Machine-learning estimates, not calculations

| Formula | Symmetry | System | Functional | Remark | Result |
|---|---|---|---|---|---|
| w-AlN | - | Li-on-Al substitution directly beside an interstitial N atom | ML-HSE06 | shallow levels aren't counted | transition level above valence band (+3/+2) 0.12 eV |
| monoclinic HfO2 | - | Mo on Hf's site next to Y on Hf's site | ML-HSE06 | shallow levels aren't counted | transition level above valence band (-1/-2) 4.82 eV |
| baddeleyite (ZrO2) | - | Cr_i interstitial beside C replacing a Zr atom | surrogate HSE06 | shallow levels aren't counted | transition level above valence band (+2/+1) 2.81 eV |
| wurtzite GaN | P63mc | Ge_Ga-Ti_Ga pair | surrogate HSE06 | shallow levels aren't counted | transition level above valence band (+2/+1) 2.37 eV |
| monoclinic Ga2O3 | - | Fe_Ga-Ti_Ga pair | ML-HSE06 | shallow levels aren't counted | +2/+1 level relative to the VBM 0.35 eV |
| 4H-SiC | P63mc | Ag on Si's site next to interstitial vanadium (V, which isn't a vacancy) | ML-predicted HSE | shallow levels aren't counted | (0/+) level relative to the valence band maximum 1 eV |
| alpha-Al2O3 | - | interstitial Na directly beside Si on the O sublattice | surrogate HSE06 | shallow levels aren't counted | thermodynamic charge transition level (+7/+5) from the valence band 1.17 eV |
| hexagonal BN | - | Cl on N's site next to Cl on N's site | ML-estimated HSE06 | shallow levels aren't counted | energy of the +4/+2 transition above the valence band top 2.09 eV |
| α-quartz SiO2 | - | K_i interstitial beside a Si vacancy | ML-estimated HSE06 | shallow levels aren't counted | thermodynamic +1/0 level above the valence band 2.05 eV |